Neural-network predictions.

Task: estimate the ML-r2SCAN+rVV10 result for C6H8SnI2N4 (C2/c).
Answer: hole mass 2.73 m_e

Q: What does ML-HSE06 with spin-orbit coupling where it matters, averaged at 300 K, over all directions give for Ca3InAs3 (Pnma)?
A: The mean hole mass in HSE06 is 0.43 mₑ.

Task: estimate the ML-HSE06+SOC result for the interface of In0.3125Ga0.6875As0.25Sb0.75 with CdS1−xSex (x = 0.75) on a (110) HgSe substrate (remark: this method failed a lab check).
Answer: hole barrier from the first layer into the second 1.43 eV

Q: What does ML-r2SCAN with HSE06's shift give for amorphous Ta68B32 oxide (remark: a learned potential made the glass; this method failed a lab check)?
A: The predicted Tauc gap is 4.81 eV.

Q: What does ML-r2SCAN+rVV10 with HSE06 band edges give for Sb at the Ge position in Ag2CdGeSe4 (I-42m) (remark: further charges may be stable)?
A: The transition level above valence band (0/-1) is 0.92 eV.

Q: What does ML-r²SCAN give for the Ho–AlN(000-1) interface?
A: The interface energy is 0.25 J/m².

Task: estimate the ML model of a dielectric-dependent hybrid+SOC result for the interface of NaSbO3 with SrHfO3 on a (001) SrHf0.5Sn0.5O3 substrate (remark: this method failed a lab check).
Answer: electron barrier from the first layer into the second 3.77 eV

Task: estimate the ML-r2SCAN+rVV10 result for the interface between NiAl(110) and Pd2Si(10−11) (remark: this method failed a lab check).
Answer: work of separation 2.71 J/m²